These notes report only estimates from a machine-learned model of what the named methods would give, not calculations or measurements. Some random noise has been added.

What does ML-estimated r2SCAN meta-GGA give for the relaxed work of adhesion of the Bi(0001)/Sc-terminated ScB₂(0001) boundary decorated with P at 7.2 atoms per nm² (remark: not checked against measurements)? 0.3 J m⁻².
Turning to interstitial N paired with W-site In in 2H-tungsten(IV) selenide, the ML-estimated HSE06 hybrid DFT binding energy of the complex (energy released on pairing) for neutral pair from neutral constituents amounts to about 1.4 eV.
Result for P at a site normally held by Si at the buried interface of a-Tm₀.₇Al₀.₃O₀.₉₁N₀.₃₉-covered SiGe₃(001) (remark: an idealized interface; a learned potential made the glass), ML-estimated r2SCAN meta-GGA level, segregation energy per atom (most stable interface position minus a position inside the semiconductor): -0.76 eV.
In the ML-estimated HSE06 hybrid DFT description of a Pt–Zr defect pair (Pt(Ge)–Zr(Si)) in zincblende Si0.5Ge0.5 (F-43m, an ordered alloy), the binding energy (isolated defects minus complex) for neutral pair from neutral constituents is 1.1 eV.
Within the ML-estimated r2SCAN meta-GGA approximation, the relaxed separation work for the Bi(0001)/LaB₆(111) interface after the addition of H at a dose of 5.9e14 cm^-2 (remark: not checked against measurements) takes the value 0.1 J m⁻².
The ML-estimated HSE06 hybrid DFT stepwise interstitial binding energy for interstitial Ag bound to a vacant site bordered by one B in substitutional positions in diamond-cubic Ge (Fd-3m) (remark: all defects neutral) is about 4.0 eV.
For the TiAl(101)/polar orthorhombic hafnia-structured ZrO₂(210) interface with B at a coverage of 1/3 ML (remark: not checked against measurements), we find the ML-estimated r2SCAN meta-GGA work of adhesion (energy per area to part the interface into relaxed surfaces, leaving the impurity where the energy is lower) to be about 1.67 J m⁻².
In the case of Zn(0001)/Ti-terminated Ti₂AlC(0001) with Cl at 5.3 atoms per nm² between film and substrate (remark: this method has passed no lab check, and failed one on pairs that react), the relaxed separation work (lower of the values for leaving the impurity on the film or on the substrate) from ML-estimated r²SCAN+rVV10 is about 0.8 J m⁻².
ML-estimated r2SCAN meta-GGA predicts the minimum segregation energy (interface minus semiconductor interior, at the most favourable site) for Te on a host lattice site at the interface between a-Sc₀.₈Y₀.₂O₁.₅ and Si(100) (remark: an idealized interface; a learned potential made the glass) to be -0.9 eV.
Entry for NiSi₂(110) coated with Bi(0001), with Si at a dose of 1.1e15 cm^-2 at the boundary (remark: this method has passed no lab check, and failed one on pairs that react): ML-estimated r²SCAN+rVV10 relaxed work of separation = 0.6 J m⁻².
The short answer is that the ML-estimated r2SCAN meta-GGA relaxed separation work for Al(001) on B-terminated AlB₂(0001) with 9.7 H atoms per square nanometre trapped beneath the film (remark: not checked against measurements) is 0.93 J m⁻².
The ML-estimated r2SCAN meta-GGA prediction for the interface segregation energy of an interstitial Li atom at the junction of Ca₅Ge₃ (relaxed from COD 1525750) and Si(100) (remark: an idealized interface) is about -0.3 eV.
Note that the ML-estimated HSE06 hybrid DFT E_b (positive means attraction) for neutral pair from neutral constituents for the Mn-B pair (Mn_i–B_i) in cubic zinc sulfide is 3.3 eV.
We consider a cluster of one Ge and one Te substituted next to a vacancy in diamond cubic Si (Fd3̄m), for which the ML-estimated HSE06 hybrid DFT total binding energy (energy released on assembling the neutral cluster from isolated neutral defects) is 3.8 eV.
For an extra S atom on the monolayer as a nearest neighbour of an extra Pt atom on the monolayer in WSe₂ monolayer (remark: all defects neutral), the binding energy expected from ML-estimated HSE06 hybrid DFT is 2.36 eV.
Modelling an interface between V₃Ge and Si(100) containing substitutional C on the Si site (remark: an idealized interface) with ML-estimated r2SCAN meta-GGA, one finds that the solute segregation energy (energy with the dopant at its preferred interface site less that with it in the semiconductor) is -1.7 eV.
According to ML-estimated r2SCAN meta-GGA, the interfacial dopant segregation energy for ErBi on Si(110) with the C-on-Si substitution at the interface (remark: an idealized interface) equals about -1.2 eV.
Q: What is the ML-estimated HSE06 hybrid DFT binding energy (drop in energy from two distant neutral defects to one neutral pair) for one Te atom in place of a host S atom paired with a single Al atom replacing W at nearest-neighbour distance in WS₂ monolayer? A: about 0.47 eV.
